Estimates from a network trained on simulations for known or invented materials.

an ML model of the study of adsorption in HSE06+D4 (starting from r²SCAN's structures) run on Sc2SnAs (Pmmn), (111) surface plane finished: E_ads(O) from HSE06+D4 = -1.5 eV